Values estimated by a neural network for real and hypothetical materials:

When the La0.5Bi0.5Al0.75Sc0.25O3/Ba0.5Sr0.5TiO3 heterojunction grown on LSAT(001) is calculated with an ML model of a dielectric-dependent hybrid with spin–orbit coupling (remark: this method failed a lab check), the electron barrier from the first layer into the second is -1.04 eV.

We ran an ML model of a dielectric-dependent hybrid with spin–orbit coupling on the lanthanum indate/LaSc0.5In0.5O3 heterojunction grown on BaSnO3(001) (remark: this method failed a lab check) and found that its electron barrier from the first layer into the second is 1.43 eV.

When the β-Al1.25In0.25Ga0.5O3/β-Al0.5In0.25Ga1.25O3 heterojunction grown on β-Al0.5Ga1.5O3(−201) is calculated with an ML model of a dielectric-dependent hybrid with spin–orbit coupling (remark: this method failed a lab check), the electron barrier from the first layer into the second is -0.51 eV.

When the calcium stannate/Ca0.5Pb0.5SnO3 heterojunction grown on Ba0.5Pb0.5TiO3(001) is calculated with an ML model of a dielectric-dependent hybrid with spin–orbit coupling (remark: this method failed a lab check), the electron barrier from the first layer into the second is 0.04 eV.

When the silver tantalate/strontium stannate heterojunction grown on SrSnO3(001) is calculated with an ML model of a dielectric-dependent hybrid with spin–orbit coupling (remark: this method failed a lab check), the electron barrier from the first layer into the second is -0.06 eV.

When BiSc0.75In0.25O3/NaTaO3 on PbSnO3(001) is calculated with an ML model of a dielectric-dependent hybrid with spin–orbit coupling (remark: this method failed a lab check), the electron barrier from the first layer into the second is -0.22 eV.

We ran an ML model of a dielectric-dependent hybrid with spin–orbit coupling on the Ba0.5Sr0.5HfO3/potassium tantalate heterojunction grown on PbZrO3(001) (remark: this method failed a lab check) and found that its electron barrier from the first layer into the second is -2.05 eV.

When LaGaO3/La0.5Bi0.5AlO3 on KTaO3(001) is calculated with an ML model of a dielectric-dependent hybrid with spin–orbit coupling (remark: this method failed a lab check), the electron barrier from the first layer into the second is -0.97 eV.

When the strontium hafnate/potassium niobate heterojunction grown on LSAT(001) is calculated with an ML model of a dielectric-dependent hybrid with spin–orbit coupling (remark: this method failed a lab check), the electron barrier from the first layer into the second is -3.12 eV.

When the BaSn0.25Ti0.75O3/lead titanate heterojunction grown on PrScO3(001) is calculated with an ML model of a dielectric-dependent hybrid with spin–orbit coupling (remark: this method failed a lab check), the electron barrier from the first layer into the second is -0.02 eV.

We ran an ML model of a dielectric-dependent hybrid with spin–orbit coupling on the lead hafnate/NaTa0.25Sb0.75O3 heterojunction grown on SrTiO3(001) (remark: this method failed a lab check) and found that its electron barrier from the first layer into the second is -0.38 eV.

We ran an ML model of a dielectric-dependent hybrid with spin–orbit coupling on β-Al1.5Ga0.5O3/β-AlIn0.25Ga0.75O3 on β-Ga2O3(010) (remark: this method failed a lab check) and found that its electron barrier from the first layer into the second is -0.85 eV.

When the β-Al0.5In0.25Ga1.25O3/β-(Al0.375Ga0.625)2O3 heterojunction grown on β-Al0.75In0.5Ga0.75O3(−201) is calculated with an ML model of a dielectric-dependent hybrid with spin–orbit coupling (remark: this method failed a lab check), the electron barrier from the first layer into the second is 0.22 eV.

We ran an ML model of a dielectric-dependent hybrid with spin–orbit coupling on LaGaO3/K0.5Ag0.5NbO3 on SrHfO3(001) (remark: this method failed a lab check) and found that its electron barrier from the first layer into the second is -2.20 eV.

We ran an ML model of a dielectric-dependent hybrid with spin–orbit coupling on the β-Al0.75In0.25GaO3/β-Al1.25In0.5Ga0.25O3 heterojunction grown on β-AlIn0.25Ga0.75O3(001) (remark: this method failed a lab check) and found that its electron barrier from the first layer into the second is -0.01 eV.

We ran an ML model of a dielectric-dependent hybrid with spin–orbit coupling on LaGaO3/Sr0.5Pb0.5TiO3 on PrScO3(001) (remark: this method failed a lab check) and found that its electron barrier from the first layer into the second is -1.85 eV.

When the Ca0.5Pb0.5Zr0.75Sn0.25O3/Sr0.5Pb0.5HfO3 heterojunction grown on GdScO3(001) is calculated with an ML model of a dielectric-dependent hybrid with spin–orbit coupling (remark: this method failed a lab check), the electron barrier from the first layer into the second is -0.57 eV.

We ran an ML model of a dielectric-dependent hybrid with spin–orbit coupling on the β-Al0.25In0.5Ga1.25O3/β-(Al0.375Ga0.625)2O3 heterojunction grown on β-Al0.5In0.25Ga1.25O3(−201) (remark: this method failed a lab check) and found that its electron barrier from the first layer into the second is 0.55 eV.

We ran an ML model of a dielectric-dependent hybrid with spin–orbit coupling on the BiAl0.5Sc0.5O3/sodium antimonate heterojunction grown on BiAl0.5Sc0.5O3(001) (remark: this method failed a lab check) and found that its electron barrier from the first layer into the second is -1.51 eV.

When the BiGa0.75Sc0.25O3/calcium stannate heterojunction grown on KTaO3(001) is calculated with an ML model of a dielectric-dependent hybrid with spin–orbit coupling (remark: this method failed a lab check), the electron barrier from the first layer into the second is -0.05 eV.

When the β-Al0.5In0.25Ga1.25O3/β-(Al0.25Ga0.75)2O3 heterojunction grown on β-Al1.5Sc0.5O3(−201) is calculated with an ML model of a dielectric-dependent hybrid with spin–orbit coupling (remark: this method failed a lab check), the electron barrier from the first layer into the second is 0.18 eV.

When the β-(In0.125Ga0.875)2O3/β-Al1.25In0.5Ga0.25O3 heterojunction grown on β-Al0.5Ga1.5O3(−201) is calculated with an ML model of a dielectric-dependent hybrid with spin–orbit coupling (remark: this method failed a lab check), the electron barrier from the first layer into the second is 0.64 eV.

When β-Sc0.5Ga1.5O3/β-Al0.75In0.25GaO3 on β-Ga2O3(010) is calculated with an ML model of a dielectric-dependent hybrid with spin–orbit coupling (remark: this method failed a lab check), the electron barrier from the first layer into the second is -0.02 eV.

When CaZrO3/Y0.5Bi0.5ScO3 on SrTiO3(001) is calculated with an ML model of a dielectric-dependent hybrid with spin–orbit coupling (remark: this method failed a lab check), the electron barrier from the first layer into the second is -0.61 eV.

We ran an ML model of a dielectric-dependent hybrid with spin–orbit coupling on the potassium niobate/lead metastannate heterojunction grown on PrScO3(001) (remark: this method failed a lab check) and found that its electron barrier from the first layer into the second is 0.61 eV.

When BiGaO3/PbHf0.5Ti0.5O3 on PrScO3(001) is calculated with an ML model of a dielectric-dependent hybrid with spin–orbit coupling (remark: this method failed a lab check), the electron barrier from the first layer into the second is 0.33 eV.

We ran an ML model of a dielectric-dependent hybrid with spin–orbit coupling on the β-Al0.25In0.25Ga1.5O3/β-(Al0.375Ga0.625)2O3 heterojunction grown on β-Al0.25Ga1.75O3(010) (remark: this method failed a lab check) and found that its electron barrier from the first layer into the second is 0.81 eV.

When LaGaO3/PbTi0.25Ge0.75O3 on AgNbO3(001) is calculated with an ML model of a dielectric-dependent hybrid with spin–orbit coupling (remark: this method failed a lab check), the electron barrier from the first layer into the second is -1.96 eV.

When LaScO3/K0.5Na0.5Ta0.5Nb0.5O3 on PrScO3(001) is calculated with an ML model of a dielectric-dependent hybrid with spin–orbit coupling (remark: this method failed a lab check), the electron barrier from the first layer into the second is -2.80 eV.

When the β-Al0.5In0.25Ga1.25O3/β-(Al0.375Ga0.625)2O3 heterojunction grown on β-Al0.25In0.25Ga1.5O3(−201) is calculated with an ML model of a dielectric-dependent hybrid with spin–orbit coupling (remark: this method failed a lab check), the electron barrier from the first layer into the second is 0.25 eV.

We ran an ML model of a dielectric-dependent hybrid with spin–orbit coupling on the Ca0.5Pb0.5Zr0.5Hf0.5O3/potassium niobate heterojunction grown on Sr0.5Pb0.5Zr0.5Ti0.5O3(001) (remark: this method failed a lab check) and found that its electron barrier from the first layer into the second is -2.49 eV.

When the sodium niobate/YLuO3 heterojunction grown on SrTiO3(001) is calculated with an ML model of a dielectric-dependent hybrid with spin–orbit coupling (remark: this method failed a lab check), the electron barrier from the first layer into the second is 3.60 eV.